Machine-learning estimates, not calculations

1. Ce(111) on a Pd₂Si(112̄1) substrate: surrogate r2SCAN+rVV10 (remark: this method has passed no lab check, and failed one on pairs that react) separation work 2.91 J m-2